A fitted model's guesses for known or invented materials

Compound & Space group & Theory & Result \\
\hline
MgAs$_4$O$_8$ (110) surface & Imm2, #44 & an ML model of the study of adsorption in HSE06+D4 (starting from r2SCAN+rVV10's structures) & adsorption energy of H by HSE06+D4 0.3 eV \\
CuMn$_7$Mg$_8$As$_8$ (1$\bar{1}$1) surface & P1, #1 & an ML model of the study of adsorption in HSE06 (starting from r2SCAN's structures) & adsorption energy of OH by HSE06 -1.3 eV \\